README: all listed values are machine-learned estimates of what the stated method would give and should not be cited as calculations or measurements. Some random noise has been added.

Going by ML-estimated HSE06, the defect-pair binding energy for Cu at an interstitial site with substitutional Te as its nearest neighbour in germanium (remark: all defects neutral) should be about 0.33 eV.
Q: What is the ML-estimated r2SCAN segregation energy (negative when the best interface site is more stable than a site inside the semiconductor) for the C_i defect at the plane of contact between YTe and Si(111) (remark: an idealized interface)? A: -2.25 eV.
The value we adopt for the ML-estimated HSE06 neutral-pair binding energy (positive when the pair is more stable than its separate neutral parts) of the nearest-neighbour pair of an extra Nb atom between lattice sites and S at an interstitial site in zinc-blende GaSb is about 0.79 eV.
Evaluating the pair binding energy for Sb at a site normally held by As and Cd on the B sublattice side by side in zinc-blende BAs (remark: all defects neutral) with ML-estimated HSE06 gives 0.1 eV.
We report the ML-estimated r2SCAN+rVV10 relaxed separation work for AgMg(110)/Mg-ended MgB2(0001) (aluminium diboride structure) with an amount of S equivalent to 0.17 ML between film and substrate (remark: this method has passed no lab check, and failed one on pairs that react) as 1.48 J/m2.
As for a pair of adjacent defects in SiGe comprising the S-on-Ge substitution and an interstitial O atom, the association energy (energy released on pairing, with all species neutral) with ML-estimated HSE06 comes out at 1.3 eV.
When Al substituting for Si adjacent to the B_Si substitutional defect in SiGe, ordered as zinc blende (the real alloy is random) is treated with ML-estimated HSE06, the pair stabilization energy (energy saved by combining two neutral defects into a neutral complex) is 0.4 eV.
For a system consisting of a complex of substitutional Ba on the Si site and Mg on the Si sublattice at nearest-neighbour separation in β-Si3N4 (remark: all defects neutral), the ML-estimated HSE06 binding energy is -0.51 eV.
Turning to an overlayer of Sn(100) on CeO2(111) (fluorite structure) with Cl at a dose of 9.6e14 cm^-2 at the buried interface (remark: this method failed a lab check: a work of adhesion's change between two substrates), the ML-estimated r2SCAN+rVV10 relaxed film-substrate work of separation amounts to about 0.6 J/m2.
The relaxed interfacial work of separation obtained with ML-estimated r2SCAN+rVV10 for the Sn(100)/W-ended W2B(001) (CuAl2 structure) stack with 0.65 ML of H between the layers (remark: this method has passed no lab check, and failed one on pairs that react) is about 2.0 J/m².
[ML-estimated r2SCAN+rVV10] The work of separation (relaxed separated slabs minus the joined interface, per unit area, with the impurity on its preferred side) for Au(111)/MoC(10-10) (tungsten carbide structure) with N at a dose of 1.3e15 cm^-2 between film and substrate (remark: this method has passed no lab check, and failed one on pairs that react) is 0.32 J/m².
